Formula  Functional  Remark  Unrelaxed work of separation [J/m²]
a-HfO2 with a crystalline PtTi overlayer, with 2 interfacial O atoms per nm²  ML-r²SCAN  a learned potential made the glass  4.04
a-HfO2 with a crystalline TiGaN2 overlayer  ML-r²SCAN  a learned potential made the glass  2.04
crystalline NbRu on amorphous HfO2 with 2 O/nm² between them  ML-r²SCAN  a learned potential made the glass  3.28
a-HfO2 with a crystalline PdTi overlayer  ML-r²SCAN  a learned potential made the glass  3.61
a-SiO2 with a ScTa overlayer  ML-r²SCAN  a learned potential made the glass  3.44
ZrN on amorphous ZrO2  ML-r²SCAN  a learned potential made the glass  2.81
a-Al2O3 with a Cr3Ru overlayer  ML-r²SCAN  a learned potential made the glass  2.31
a-SiO2 with a Be3Tl overlayer  ML-r²SCAN  a learned potential made the glass  0.78
Sr3V on amorphous HfO2  ML-r²SCAN  a learned potential made the glass  2.76
TlOs on amorphous Al2O3  ML-r²SCAN  a learned potential made the glass  0.33
La3Al on amorphous ZrO2  ML-r²SCAN  a learned potential made the glass  3.66
a-Al2O3 with a largely disordered Pd3Pt overlayer  ML-r²SCAN  a learned potential made the glass  1.14
a-ZrO2 with a MgPd overlayer  ML-r²SCAN  a learned potential made the glass  1.87
a-SiO2 with a La3Cd overlayer  ML-r²SCAN  a learned potential made the glass  2.61
a-HfO2 with a crystalline Zr3Tl overlayer, with 4.5 interfacial O atoms per nm²  ML-r²SCAN  a learned potential made the glass  3.56
a-HfO2 with a RuY overlayer  ML-r²SCAN  a learned potential made the glass  3.25